# Learned estimates of DFT results for known or invented materials (not calculations)

[ML-r²SCAN+rVV10] Ca2InSbSe5 in Cmc21, orthorhombic, at 300 kelvin: median lifetime of the phonons responsible for heat conduction = 3.59 ps
[ML-DFT (r2SCAN)] CrSi3Se6 in P-1, triclinic, at 300 kelvin: median lifetime of the phonons responsible for heat conduction = 12.5 ps
[ML-DFT (r2SCAN)] ScAs3PtO9 in P21/m, monoclinic, at 300 kelvin: median lifetime of the phonons responsible for heat conduction = 13.3 ps
[ML-r²SCAN+rVV10] Ag2Al2O3S in C2, monoclinic, at 300 kelvin: median lifetime of the phonons responsible for heat conduction = 1.29 ps
[ML-DFT (r2SCAN)] RuAs in P213, cubic, at 300 kelvin: median lifetime of the phonons responsible for heat conduction = 10.5 ps
[ML-r²SCAN+rVV10] YPS4 in P-1, triclinic, at 300 kelvin: median lifetime of the phonons responsible for heat conduction = 12.7 ps
[ML-DFT (r2SCAN)] Sc8Pd9S21 in P1, triclinic, at 300 kelvin: median lifetime of the phonons responsible for heat conduction = 15.2 ps
[ML-DFT (r2SCAN)] ZnAl2Se2S2 in C2, monoclinic, at 300 kelvin: median lifetime of the phonons responsible for heat conduction = 50 ps
[ML-DFT (r2SCAN)] Sr2Lu2O5 in Ima2, at 300 K: median lifetime of the phonons responsible for heat conduction = 12.5 ps
[ML-r²SCAN+rVV10] BGeTe3 in R-3, at 300 K: median lifetime of the phonons responsible for heat conduction = 30.4 ps
[ML-DFT (r2SCAN)] BaGa2SnS6 in P1, triclinic, at 300 kelvin: median lifetime of the phonons responsible for heat conduction = 7.3 ps
[ML-DFT (r2SCAN)] RbBaScSi3O9 in P21/c, monoclinic, at 300 kelvin: median lifetime of the phonons responsible for heat conduction = 8.6 ps
[ML-r²SCAN+rVV10] MgGeAsP in I212121, at 300 K: median lifetime of the phonons responsible for heat conduction = 56 ps
[ML-DFT (r2SCAN)] MgBeSe2 in Cm, monoclinic, at 300 kelvin: median lifetime of the phonons responsible for heat conduction = 35.0 ps
[ML-DFT (r2SCAN)] NaZn(CO3)F in P-6c2, hexagonal, at 300 kelvin: median lifetime of the phonons responsible for heat conduction = 2.30 ps
[ML-DFT (r2SCAN)] Ag9Bi3Te10 in C2, monoclinic, at 300 kelvin: median lifetime of the phonons responsible for heat conduction = 10.9 ps
[ML-r²SCAN+rVV10] Sn8Te7O in R3m, rhombohedral, at 300 kelvin: median lifetime of the phonons responsible for heat conduction = 6.2 ps
[ML-r²SCAN+rVV10] La3AgSnTe7 in R3m, rhombohedral, at 300 kelvin: median lifetime of the phonons responsible for heat conduction = 11.1 ps
[ML-DFT (r2SCAN)] SrAgB9O15 in R3c, rhombohedral, at 300 kelvin: median lifetime of the phonons responsible for heat conduction = 0.91 ps
[ML-r²SCAN+rVV10] Tl2ZnGeTe4 in I-42m, tetragonal, at 300 kelvin: median lifetime of the phonons responsible for heat conduction = 2.95 ps
[ML-r²SCAN+rVV10] LiLa3Y3Al3Se14 in P21/m, monoclinic, at 300 kelvin: median lifetime of the phonons responsible for heat conduction = 6.6 ps
[ML-r²SCAN+U] Rb2CuU3O11 in R-3c, rhombohedral, at 300 kelvin: median lifetime of the phonons responsible for heat conduction = 4.4 ps
[ML-r²SCAN+rVV10] Ba2GeSe2S2 in P21/m, monoclinic, at 300 kelvin: median lifetime of the phonons responsible for heat conduction = 10.8 ps
[ML-DFT (r2SCAN)] BaTb2(V2O7)2 in P-1, triclinic, at 300 kelvin: median lifetime of the phonons responsible for heat conduction = 5.9 ps
[ML-DFT (r2SCAN)] Ca2WH4 in Cmcm, at 300 K: median lifetime of the phonons responsible for heat conduction = 16.5 ps
[ML-DFT (r2SCAN)] NaYSiS4 in P21, at 300 K: median lifetime of the phonons responsible for heat conduction = 3.40 ps
[ML-r²SCAN+U] ZnMnSi2O6 in C2/c, monoclinic, at 300 kelvin: median lifetime of the phonons responsible for heat conduction = 6.4 ps
[ML-DFT (r2SCAN)] Li3MgAlSi2O8 in P21212, at 300 K: median lifetime of the phonons responsible for heat conduction = 14.5 ps
[ML-DFT (r2SCAN)] Ba2SrHf3Se9 in Pnma, orthorhombic, at 300 kelvin: median lifetime of the phonons responsible for heat conduction = 7.5 ps
[ML-DFT (r2SCAN)] CaGa(BO3)F2 in P63/m, at 300 K: median lifetime of the phonons responsible for heat conduction = 2.71 ps
[ML-r²SCAN+U] K2TiO2 in P21/c, at 300 K: median lifetime of the phonons responsible for heat conduction = 3.78 ps
[ML-DFT (r2SCAN)] Mg6BaZnO8 in P4/mmm, tetragonal, at 300 kelvin: median lifetime of the phonons responsible for heat conduction = 4.7 ps